Compound	Symmetry	System	Theory	Remark	Trap level E_t − E_v (+/0) [eV]
Mg4ZrN4	P-1, No. 2	O_N	ML-r²SCAN with HSE06 band edges	further charges may be stable	2.4
SrLaAlTiO6	P4mm, No. 99	Vac_Sr	ML-DD-RSH-CAM	further charges may be stable	1.2
Ta2Ni3S8	Pbam, No. 55	W_Ta	ML-r²SCAN with HSE06 band edges	further charges may be stable	0.9
Cu2HgSiSe3S	Cm	Mg on Cu's site	ML-hybrid DFT (HSE06)	further charges may be stable	1.1
CuMgCrO4	Cmcm	Mg on Cu's site	ML-hybrid DFT (HSE06)	further charges may be stable	0.9
Cu3HgPb2O8	P2_1/c, No. 14	Vac_O	ML-hybrid DFT (HSE06)	further charges may be stable	1.1
Y2OS2	P2_1/c, No. 14	Br_S	ML-hybrid DFT (HSE06)	further charges may be stable	3.5
Np3Sb2Te5	I-43m, No. 217	Vac_Sb	ML-hybrid DFT (HSE06)	further charges may be stable	0.3
DyAc2O4I	P4/mmm, No. 123	Cl_O	ML-hybrid DFT (HSE06)	further charges may be stable; 4f levels left out	4.4
Ba3SrTaRhO8	Cmmm, No. 65	F_O	ML-DD-RSH-CAM	further charges may be stable	3.1
NaBa3PaO6	R-3c	F on O's site	ML-r²SCAN with HSE06 band edges	further charges may be stable	4.2
Sr12Si2GeO17	C2/m, No. 12	O_i	ML-r²SCAN with HSE06 band edges	further charges may be stable	0.6
Ba2GeAs2	P2_1/c, No. 14	H_i	ML-r²SCAN+rVV10 with HSE06 band edges	further charges may be stable	0.4
monoclinic Al3InTe6	No. 6	Sm at the In position	ML-hybrid DFT (HSE06)	further charges may be stable; 4f levels left out	0.0
sodium hexanitrorhodate(III)	R-3m, No. 166	Rh_i	ML-r²SCAN with HSE06 band edges	further charges may be stable	2.4
calcium sulfide	Fm-3m, No. 225	S_i	ML-r²SCAN with HSE06 band edges	further charges may be stable	0.4
CaAs2O6	C2/m, No. 12	As_i	ML-DD-RSH-CAM	further charges may be stable	6.2
Rb2Sc2HfTe6	C2/m	Ho on Rb's site	ML-hybrid DFT (HSE06)	further charges may be stable; 4f levels left out	1.2
cubic indium nitride	-	C_N	ML-hybrid DFT (HSE06)	further charges may be stable	0.2
AgScAs2Se6	P-31c, No. 163	C_Se	ML-r²SCAN+rVV10 with HSE06 band edges	further charges may be stable	0.4
ZnBiGaO4	Cmcm	Cr on Zn's site	ML-r²SCAN with HSE06 band edges	further charges may be stable	2.3
rubidium tantalate	C2/m, No. 12	Mo_Ta	ML-r²SCAN with HSE06 band edges	further charges may be stable	3.2
V2O3(SeO3)2	P2_1/c, No. 14	H_i	ML-r²SCAN+rVV10 with HSE06 band edges	further charges may be stable	2.3
Na5CdH13Os2	P4_2/mnm, No. 136	Vac_Os	ML-r²SCAN with HSE06 band edges	further charges may be stable	1.6